Read every value below as a machine-learned estimate of what the stated method would give, not as a calculation or measurement. Some random noise has been added.

System: a defect pair in ZrO2 (P21/c) with the B_i defect next to a single Te atom replacing O; functional: ML-estimated HSE06; binding energy (cost of moving the two defects far apart, all species neutral): about 0.5 eV.
In the case of substitutional Li on the Si site directly beside a single Al interstitial in 3C-SiC, the binding energy (cost of moving the two defects far apart, all species neutral) from ML-estimated HSE06 is 7.2 eV.
The ML-estimated HSE06 pair binding energy (energy of the isolated neutral defects minus that of the neutral pair) for the 1NN complex of a single Sn atom replacing Ge with the Ge vacancy in rutile GeO2 is 0.30 eV.
Entry for one Zr atom in place of a host C atom immediately neighbouring one Mo atom in place of a host C atom in diamond: ML-estimated HSE06 neutral complex binding energy = -0.01 eV.
The ML-estimated HSE06 number for the pair binding energy (energy of the isolated neutral defects minus that of the neutral pair) of In occupying one W site immediately neighbouring vanadium substituting for W in monolayer WSe2 is about 0.9 eV.
Result for a defect pair in SnO with substitutional P on the O site next to Na substituting for Sn (remark: all defects neutral), ML-estimated HSE06 level, binding energy: about 0.1 eV.
Note that the ML-estimated HSE06 pair dissociation energy (energy needed to split the neutral pair into isolated neutral defects) for Nb on the Ge sublattice and one Cl atom in place of a host O atom on neighbouring sites in quartz-type GeO2 is about 0.9 eV.
In the case of a pair of adjacent defects in Sc2O3 comprising a single Cd atom replacing Sc and the F_O substitutional defect, the defect-pair binding energy (all species neutral, positive for attraction) from ML-estimated HSE06 is 5.0 eV.
With exchange and correlation described by ML-estimated HSE06, the pairing energy (isolated neutral defects minus neutral pair, positive if bound) for α-Al2O3 with Se occupying one O site sitting right next to a single Se atom replacing O is -0.3 eV.
ML-estimated HSE06 puts the neutral-pair binding energy (positive when the pair is more stable than its separate neutral parts) for Ti at an interstitial site paired with substitutional B on the Zn site at nearest-neighbour distance in ZnTe (F-43m) at 1.4 eV.
For the 1NN complex of Pd substituting for Zn with interstitial Sc in zinc-blende ZnSe, the ML-estimated HSE06 pairing energy (isolated neutral defects minus neutral pair, positive if bound) is about 2.7 eV.
ML-estimated HSE06 defect binding energy (pair and separate parts all uncharged, positive means bound) for CaF2 (Fm-3m) with the V_Ca defect sitting right next to Se substituting for F: 4.7 eV.
The value we adopt for the ML-estimated HSE06 pairwise binding energy of the nearest-neighbour pair of Ca on the Ga sublattice and Cu substituting for Ga in wurtzite GaN (remark: all defects neutral) is 0.47 eV.
For a system consisting of the nearest-neighbour configuration of one Pt atom in an interstitial position and an extra Na atom between lattice sites in GeO2 (P42/mnm), the ML-estimated HSE06 binding energy (cost of moving the two defects far apart, all species neutral) is 0.40 eV.
With the ML-estimated HSE06 functional, the pairing energy (isolated neutral defects minus neutral pair, positive if bound) for Ni at an interstitial site directly beside the Si_B substitutional defect in cubic BN works out to 1.3 eV.
